compound, symmetry, functional, result
CeZr7AsS9, Fm-3m, ML-DFT (r2SCAN), E_form -1.8 eV/atom
AlNp2O8Rh, "P1, no. 1", ML-r²SCAN+U, hole effective mass 7 m_0